compound & method & remark & formation energy [eV/atom] \\
\hline
melt-quenched amorphous Ti-Al-La-O (cation ratio Ti:Al:La = 52:39:9) & ML-r2SCAN+rVV10 & a learned potential made the glass & -3.34 \\
amorphous Hf61Nb25Y14 oxide & ML-r2SCAN+rVV10 & a learned potential made the glass & -3.53 \\
amorphous Hf59Ge33Ta8 oxide & ML-r2SCAN+rVV10 & a learned potential made the glass & -2.99 \\
melt-quenched amorphous germanium-tellurium-sulfur (20 at.% Ge, 27 at.% Te and 53 at.% S) & ML-r2SCAN+rVV10 & a learned potential made the glass & -0.12 \\
melt-quenched amorphous In-Zn-Mg-O (cation ratio In:Zn:Mg = 43:37:20) & ML-r2SCAN+rVV10 & a learned potential made the glass & -1.87 \\
melt-quenched amorphous Ta-Mg-Si-Ti-O (cation ratio Ta:Mg:Si:Ti = 49:23:15:13) & ML-r2SCAN+rVV10 & a learned potential made the glass & -3.06 \\
melt-quenched amorphous Ti28.6Al5.9Mg2.6O50.9N11.9 & ML-r2SCAN+rVV10 & a learned potential made the glass & -2.92 \\
melt-quenched amorphous Ta-Sr-Al-O (cation ratio Ta:Sr:Al = 63:28:9) & ML-r2SCAN+rVV10 & a learned potential made the glass & -3.17 \\
amorphous Fe64N26W10 & ML-r²SCAN & a learned potential made the glass & 0.07 \\
a-Si$_{0.68}$Ba$_{0.32}$O$_{0.98}$N$_{0.46}$ & ML-r2SCAN+rVV10 & a learned potential made the glass & -2.49 \\
melt-quenched amorphous Hf/Ge/Al-doped TeO2 (9 cation % Hf, 9 cation % Ge and 3 cation % Al) & ML-r2SCAN+rVV10 & a learned potential made the glass & -1.43 \\
melt-quenched amorphous La-Al-Sn-O (cation ratio La:Al:Sn = 74:16:10) & ML-r2SCAN+rVV10 & a learned potential made the glass & -3.44 \\
melt-quenched amorphous Zr-Ta-La-O (cation ratio Zr:Ta:La = 40:32:28) & ML-r2SCAN+rVV10 & a learned potential made the glass & -3.52 \\
melt-quenched amorphous Si12.1Sr11.2Al9.9Zr9.9O30.7N26.2 & ML-r2SCAN+rVV10 & a learned potential made the glass & -2.37 \\
melt-quenched amorphous Nb-B-Hf-O (cation ratio Nb:B:Hf = 48:41:11) & ML-r2SCAN+rVV10 & a learned potential made the glass & -2.81 \\
melt-quenched amorphous La-Ti-Zn-Ta-O (cation ratio La:Ti:Zn:Ta = 60:29:6:5) & ML-r2SCAN+rVV10 & a learned potential made the glass & -3.55 \\